Predictions of a model fitted to DFT for real and hypothetical materials.

ML-r2SCAN+rVV10 gives Si<sub>0.59</sub>B<sub>0.41</sub>O<sub>0.75</sub>N<sub>0.69</sub> glass (remark: a learned potential made the glass) a density of 2.4 g/cm³.
ML-HSE06+SOC gives InAs0.1875P0.8125/In0.25Al0.75As0.875Sb0.125 on AlAs(001) (remark: this method failed a lab check) a band offset CBM(In<sub>0.25</sub>Al<sub>0.75</sub>As<sub>0.875</sub>Sb<sub>0.125</sub>) − CBM(InAs<sub>0.1875</sub>P<sub>0.8125</sub>) of 0.5 eV.
ML-r2SCAN+rVV10 with HSE06 band edges predicts that a tetragonal CaHI (001)/YbNiAs (110) [F-43m] stack has a band offset VBM(CaHI) − VBM(YbNiAs) of -3.0 eV.
ML-DFT-HSE06 predicts that Ca<sub>2</sub>YGaO<sub>6</sub> (calcium yttrium gallium oxide) (R3) has a predicted VBM–CBM gap of 5.0 eV.
ML-DFT-r2SCAN gives SiO<sub>2</sub>/HfO<sub>2</sub> (amorphous, oxide dipole layer with Ga/Ca = 50/50, Ga + Ca dose: 10.9×10¹⁴ atoms/cm²) (remark: a learned potential made the glass; this method failed a lab check; the HfO2 is largely crystalline) a shift in threshold voltage of -0.45 V.
ML-r2SCAN+rVV10 predicts that RbTcO<sub>4</sub> (rubidium technetium oxide) (Pbcn) has a bulk modulus B of 20 GPa.
ML-DFT-r2SCAN gives a neutral oxygen vacancy in Ba<sub>2</sub>Ir<sub>3</sub>O<sub>8</sub> (barium iridium oxide) (R-3m) (μ_O at the O-rich limit) an energy of formation of 2.9 eV.
ML-RPBE predicts that the (010) surface plane of Zr<sub>9</sub>Se<sub>2</sub> (zirconium selenide) (Pbam) has an OH adsorption energy (RPBE) of -2.3 eV.
ML-r2SCAN+U+rVV10 predicts that the (01-1) surface of TiPtMoO6 (P-1) has an E<sub>vac</sub> − E<sub>VBM</sub> of 6.4 eV.
ML-r2SCAN+rVV10 gives La<sub>2</sub>O<sub>3</sub>–Sc<sub>2</sub>O<sub>3</sub>–Al<sub>2</sub>O<sub>3</sub> glass (58 mol% La<sub>2</sub>O<sub>3</sub>, 28 mol% Sc<sub>2</sub>O<sub>3</sub>, 14 mol% Al<sub>2</sub>O<sub>3</sub>) (remark: a learned potential made the glass) a modulus of elasticity of 95 GPa.
ML-r2SCAN+rVV10 gives the (101) surface of Ga4SnSb2Te (I-42m) a surface energy σ of 0.7 J/m^2.
ML-DFT-r2SCAN gives Tm<sub>3</sub>Al<sub>5</sub>O<sub>12</sub> garnet (remark: without LO-TO splitting) a highest optical phonon frequency at Γ of 876 cm⁻¹.
ML-DFT-r2SCAN predicts that the (001) surface plane of CsNbO<sub>2</sub>F<sub>2</sub> (Pbcm) has a surface energy σ of 0.2 J/m^2.
ML-r2SCAN with HSE06's shift predicts that Hf<sub>0.36</sub>Al<sub>0.33</sub>Y<sub>0.31</sub>O<sub>0.93</sub>N<sub>0.5</sub> glass (remark: a learned potential made the glass; this method failed a lab check) has a predicted Tauc-plot optical bandgap of 3.8 eV.
ML-r2SCAN with HSE06 band edges gives a native aluminum interstitial in ordered Sc<sub>0.125</sub>Al<sub>0.875</sub>N (Cm) (in the growth limit that most favours this defect) (remark: further charges may be stable) a defect formation energy E^f for a mid-gap Fermi level of 3.9 eV.
ML-DFT-r2SCAN gives amorphous Ca30Te30S40 (remark: a learned potential made the glass) a static k value of 19.
ML-DFT-r2SCAN predicts that Fe<sub>3</sub>VO<sub>7</sub> (iron vanadium oxide) (R3m) (at T = 300 K) has an isotopically pure lattice thermal conductivity of 4 W/(m K).
ML-r2SCAN+rVV10 predicts that La<sub>8</sub>Sb<sub>5</sub>Se (I-4) has a predicted VBM–CBM gap of 0.0 eV.
ML-r2SCAN with HSE06 band edges predicts that Cd<sub>2</sub>SeTe (001) contacted by Zr<sub>2</sub>Si (remark: this method failed a lab check) has an electron barrier height of 0.0 eV.
ML-DFT-r2SCAN predicts that a neutral magnesium vacancy in Mg-Au compound MgAu<sub>3</sub> (Pm-3m) (μ_Mg at the Mg-rich limit) has an energy of formation of 1.9 eV.
ML-DFT-r2SCAN gives the (010) surface of Li5TiN3 (Imm2) an E<sub>vac</sub> − E<sub>VBM</sub> of 3.5 eV.
ML-DFT-r2SCAN gives a dilute solid solution of gallium in face-centered cubic Ru a ΔH<sub>sol</sub> (elemental solute reference) of -0.3 eV.
ML-DFT-PBEsol gives Nb<sub>6</sub>CoNi<sub>2</sub>B<sub>6</sub>C<sub>4</sub> (I4/m) a predicted VBM–CBM gap of 0.0 eV.
ML-DFT-r2SCAN gives the (101) surface of Sr3Ti2O7 (I4/mmm) (from the bulk band edges) an E<sub>vac</sub> − E<sub>VBM</sub> of 4.7 eV.
ML-r2SCAN+rVV10 predicts that amorphous In61Co23W16 oxide (remark: a learned potential made the glass) has a density of 6.8 g/cm³.
ML-r2SCAN+rVV10 predicts that the (Cd_Zn + Zn_Cd) defect complex in ordered Cd<sub>0.75</sub>Zn<sub>0.25</sub>Se (I-42m) (charge: 0) has a defect formation energy E<sub>form</sub> of a closely spaced antisite pair of 0.0 eV.
ML-DFT-r2SCAN predicts that La3Al on amorphous ZrO2 (remark: a learned potential made the glass) has a work of separation W<sub>sep</sub> without relaxation of 3.7 J/m^2.
ML-r2SCAN with hybrid band edges gives amorphous Al2Ti2O7 on SiGe (remark: a learned potential made the glass; this method failed a lab check) a band offset CBM(Al<sub>2</sub>Ti<sub>2</sub>O<sub>7</sub>) − CBM(SiGe) of 0.9 eV.
ML-r2SCAN+rVV10 predicts that Si<sub>0.63</sub>Ba<sub>0.2</sub>Zr<sub>0.17</sub>O<sub>1.29</sub>N<sub>0.34</sub> glass (remark: a learned potential made the glass) has a formation energy per atom (E<sub>form</sub>) of -2.8 eV per atom.
ML-DFT-r2SCAN gives the (10-11) surface plane of ordered LaAs<sub>0.5</sub>P<sub>0.5</sub> (R-3m) a vacuum work function of 3.6 eV.
ML-r2SCAN+rVV10 gives a neutral selenium vacancy in AgInSnSe<sub>4</sub> (silver indium tin selenide) (I-4) (μ_Se at the Se-rich limit) an energy of formation of 1.7 eV.
ML-DFT-r2SCAN predicts that Er3GaN (Pm-3m) has a bulk modulus B of 102 GPa.